# Approximate values from a learned model (not simulated directly)

Within ML-DFT-r2SCAN, YIr on 4H-SiC(000-1) is found to have an interface energy of 1.26 J/m².

MgIr2/AlSb(001) was studied in ML-DFT-r2SCAN, where its interface energy equals 0.36 J/m².

ErH2 on CdZnTe2(001) was studied in ML-DFT-r2SCAN, where its interface energy equals -0.21 J/m².

Within ML-DFT-r2SCAN, Nb3Sn/CdSe(000-1) is found to have an interface energy of 0.31 J/m².

LaGa2/BAs(001) was studied in ML-DFT-r2SCAN, where its interface energy equals 0.09 J/m².

Within ML-DFT-r2SCAN, Y5Si3/BP(110) is found to have an interface energy of 0.21 J/m².

Within ML-DFT-r2SCAN, Yb3Si5/AlSb(110) is found to have an interface energy of 0.36 J/m².

TaNi2/ZnS(110) was studied in ML-DFT-r2SCAN, where its interface energy equals 1.22 J/m².